Estimates, from a fitted model

For each compound: ML-estimated bandgap [eV]; ML-estimated highest Γ-point phonon frequency [cm⁻¹]; ML-estimated thermal conductivity λ [W/(cm K)]; ML-estimated volume modulus [GPa]
Rb2Zn1.8Pt0.2Ti6O15: 3.0 894 0.0187 124
zinc lanthanum oxide (Zn3La2O6): 3.8 644 0.0318 127
La2O6Zn: 3.9 787 0.0278 123
Sb0.74Bi0.26SI: 1.7 301 0.0072 21.8
Ga1.6Cu0.92Se2.08: 1.7 282 0.0417 52
vanadium niobium oxide (VNb2O9): 2.4 1011 0.0268 63
Sr0.43Te0.57Se0.5S0.5 (space group P63mc): 1.3 299 0.0071 31.8
K0.01RbCs0.99Rh2Se8: 1.3 295 0.0106 22.2